Learned estimates of DFT results for materials that may not exist (not first-principles results).

Ge<sub>3</sub>Si [#115], Al<sub>Ge</sub> / an ML model of the study of a defect (r²SCAN, against HSE06's band edges) (remark: further charges may be stable) / E<sub>f</sub>(defect) at E<sub>F</sub> = (E<sub>V</sub> + E<sub>C</sub>)/2 for the most favorable chemical potentials 0.2 eV
Rb2O [Fm-3m], N on O's site / an ML model of the study of a defect (r²SCAN, against HSE06's band edges) (remark: further charges may be stable) / E<sub>f</sub>(defect) at E<sub>F</sub> = (E<sub>V</sub> + E<sub>C</sub>)/2 for the most favorable chemical potentials 2.7 eV
ScGa7N8 [Cm], Mg on Ga's site, in the growth that favours it most / ML-r²SCAN with HSE06 band edges (remark: further charges may be stable) / formation energy ΔE<sub>f</sub> with the Fermi level at the center of the bandgap 0.7 eV
Cu<sub>2</sub>BeSiTe<sub>4</sub> [#82], F<sub>i</sub> / an ML model of the study of a defect (r²SCAN+rVV10, against HSE06's band edges) (remark: further charges may be stable) / E<sub>f</sub>(defect) at E<sub>F</sub> = (E<sub>V</sub> + E<sub>C</sub>)/2 for the most favorable chemical potentials 1.9 eV
CaH2P2O7 [C2/c], Cr on Ca's site, in the growth that favours it most / ML-r²SCAN with HSE06 band edges (remark: further charges may be stable) / formation energy ΔE<sub>f</sub> with the Fermi level at the center of the bandgap 1.0 eV
MnMoO4·H2O [P-1], interstitial H, in the growth that favours it most / ML-r²SCAN with HSE06 band edges (remark: further charges may be stable) / formation energy ΔE<sub>f</sub> with the Fermi level at the center of the bandgap 0.7 eV
Y<sub>2</sub>Al<sub>3</sub>Ga<sub>15</sub>As<sub>20</sub> [#11], V<sub>As</sub>, in the growth that favours it most / ML-r²SCAN+rVV10 with HSE06 band edges (remark: further charges may be stable) / formation energy ΔE<sub>f</sub> with the Fermi level at the center of the bandgap 2.1 eV
MgS [#186], Br<sub>i</sub> / an ML model of the study of a defect (r²SCAN, against HSE06's band edges) (remark: further charges may be stable) / E<sub>f</sub>(defect) at E<sub>F</sub> = (E<sub>V</sub> + E<sub>C</sub>)/2 for the most favorable chemical potentials 2.7 eV
LaSe<sub>2</sub> [#14], S<sub>Se</sub>, in the growth that favours it most / ML-r²SCAN+rVV10 with HSE06 band edges (remark: further charges may be stable) / formation energy ΔE<sub>f</sub> with the Fermi level at the center of the bandgap 0.0 eV
KBa<sub>4</sub>B<sub>3</sub>N<sub>6</sub> [#229], B<sub>Ba</sub>, in the growth that favours it most / ML-r²SCAN with HSE06 band edges (remark: further charges may be stable) / formation energy ΔE<sub>f</sub> with the Fermi level at the center of the bandgap 2.9 eV
Si<sub>5</sub>O(PO<sub>4</sub>)<sub>6</sub> [#148], Cu<sub>Si</sub>, in the growth that favours it most / ML-r²SCAN with HSE06 band edges (remark: further charges may be stable) / formation energy ΔE<sub>f</sub> with the Fermi level at the center of the bandgap 1.5 eV
ScPdSb [#216], N<sub>Sb</sub>, in the growth that favours it most / ML-r²SCAN with HSE06 band edges (remark: further charges may be stable) / formation energy ΔE<sub>f</sub> with the Fermi level at the center of the bandgap 4.9 eV
ZnGa<sub>2</sub>O<sub>4</sub> [#227], V<sub>Zn</sub>, in the growth that favours it most / ML-r²SCAN with HSE06 band edges (remark: further charges may be stable) / formation energy ΔE<sub>f</sub> with the Fermi level at the center of the bandgap 3.5 eV
GeN<sub>2</sub> [#205], B<sub>Ge</sub> / an ML model of the study of a defect (r²SCAN, against HSE06's band edges) (remark: further charges may be stable) / E<sub>f</sub>(defect) at E<sub>F</sub> = (E<sub>V</sub> + E<sub>C</sub>)/2 for the most favorable chemical potentials 1.1 eV
Zn<sub>4</sub>BeS<sub>5</sub> [#119], Be<sub>Zn</sub>, in the growth that favours it most / ML-r²SCAN with HSE06 band edges (remark: further charges may be stable) / formation energy ΔE<sub>f</sub> with the Fermi level at the center of the bandgap 0.0 eV
Si<sub>3</sub>BAs<sub>5</sub> [#12], As<sub>Si</sub>, in the growth that favours it most / ML-r²SCAN with HSE06 band edges (remark: further charges may be stable) / formation energy ΔE<sub>f</sub> with the Fermi level at the center of the bandgap 0.9 eV
Ag2CdSiTeS3 [Cm], Sn on Te's site / an ML model of the study of a defect (r²SCAN, against HSE06's band edges) (remark: further charges may be stable) / E<sub>f</sub>(defect) at E<sub>F</sub> = (E<sub>V</sub> + E<sub>C</sub>)/2 for the most favorable chemical potentials 1.5 eV
LiGaW2O8 [P2/c], N on O's site, in the growth that favours it most / ML-r²SCAN with HSE06 band edges (remark: further charges may be stable) / formation energy ΔE<sub>f</sub> with the Fermi level at the center of the bandgap 2.7 eV
Ag<sub>2</sub>PtS<sub>3</sub> [#36], Sb<sub>Pt</sub>, in the growth that favours it most / ML-r²SCAN with HSE06 band edges (remark: further charges may be stable) / formation energy ΔE<sub>f</sub> with the Fermi level at the center of the bandgap 0.7 eV
BAs [R3m], interstitial Ag / an ML model of the study of a defect (r²SCAN, against HSE06's band edges, with one trapped carrier's self-interaction removed) (remark: further charges may be stable) / E<sub>f</sub>(defect) at E<sub>F</sub> = (E<sub>V</sub> + E<sub>C</sub>)/2 for the most favorable chemical potentials 5.6 eV
Ba<sub>3</sub>(AsO<sub>4</sub>)<sub>2</sub> [#166], Cl<sub>O</sub>, in the growth that favours it most / ML-r²SCAN with HSE06 band edges (remark: further charges may be stable) / formation energy ΔE<sub>f</sub> with the Fermi level at the center of the bandgap 2.2 eV
BeSeO<sub>4</sub> [#62], Li<sub>Be</sub>, in the growth that favours it most / ML-r²SCAN with HSE06 band edges (remark: further charges may be stable) / formation energy ΔE<sub>f</sub> with the Fermi level at the center of the bandgap 0.8 eV
ZnS [#186], Li<sub>Zn</sub>, in the growth that favours it most / ML-r²SCAN with HSE06 band edges (remark: further charges may be stable) / formation energy ΔE<sub>f</sub> with the Fermi level at the center of the bandgap -0.2 eV
Zn<sub>2</sub>HgS<sub>3</sub> [#9], Cu<sub>i</sub>, in the growth that favours it most / ML-r²SCAN+rVV10 with HSE06 band edges (remark: further charges may be stable) / formation energy ΔE<sub>f</sub> with the Fermi level at the center of the bandgap 1.0 eV